Estimates, from a fitted model

Table. ML-estimated band gap [eV].
lanthanum dysprosium oxide | 5.45
thallic sulfide | 1.67
NaNi0.87Pb0.13O2 (sodium nickel lead oxide) | 0.86
Cs3Ta2AsSe11 | 1.48
SrGe2P2O2 | 2.31
BaZrS1.1Se1.9 | 1.43
ZnAgAsO4 | 3.03
Tl2Hg3Te3.75Se0.25 | 0.82
Na3Nd2Ta3Al2O15 | 4.60
CuNb3N8 (copper niobium nitride) | 1.03
GaClO | 5.08
Cd0.2Ca0.8Te (cadmium calcium telluride) | 2.42
CdB2S4 | 3.48
InSeBr7 | 2.50
Sr5(GaS4)2 | 3.25
CsSm2CuS4 (cesium samarium copper sulfide) | 1.90
Er0.3Lu1.7Hf2O7 (erbium lutetium hafnium oxide) | 5.10
KHgSbS2.88O0.12 | 2.17
Mo0.2W0.8S2 | 2.08
Ce2ZrO5 (cerium zirconium oxide) (space group Pnma, No. 62) | 2.77
DyYS3 (dysprosium yttrium sulfide) | 2.31
RbSmTe2 | 2.21
Te0.6Se0.4Pb2O5 | 3.24
Rb2PtGe2 (rubidium platinum germanide) | 0.79